Predictions of a model fitted to DFT for known or invented materials.

Compound  Space group  Functional  Conduction-band spin splitting [meV]
C$_5$H$_5$N$_5$  P2$_1$/c  ML-r²SCAN+SOC  0.0
BrH$_{18}$NO$_3$Si$_{14}$  P-1  ML-r²SCAN+SOC  0.0
RbTi(CO3)(PO4)  P21  ML-r²SCAN+SOC  0.3
BaCaF$_6$Sr  Imma  ML-r²SCAN+SOC  0.0
CuMg14ZnO16  Pmmm  ML-r²SCAN+SOC  0.0
Bi4O3(GdO3)2  P21/c  ML-r²SCAN+SOC  0.0
C$_{16}$H$_{32}$In$_2$Sn$_4$  Cmmm  ML-r²SCAN+SOC  0.0
Br$_6$Hg$_3$Se$_2$Zr  P-4  ML-r²SCAN+SOC  0.1
C$_2$CsPd  P-1  ML-r²SCAN+SOC  0.0
BeBr$_3$Rb  C2/m  ML-r²SCAN+SOC  0.0
AgK$_5$Sb$_2$  P6$_3$/mmc  ML-r²SCAN+SOC  0.0
Li4SrB10O16(OH)4  Pnc2  ML-r²SCAN+SOC  0.0
C$_8$H$_{24}$Ge$_2$InP  P-1  ML-r²SCAN+SOC  0.0
CaCl$_4$Zn  P2/m  ML-r²SCAN+SOC  0.0
C$_{10}$H$_{10}$AuBr$_5$N$_2$  Ibam  ML-r²SCAN+SOC  0.0
KSrNb2O6F  Ima2  ML-r²SCAN+SOC  0.0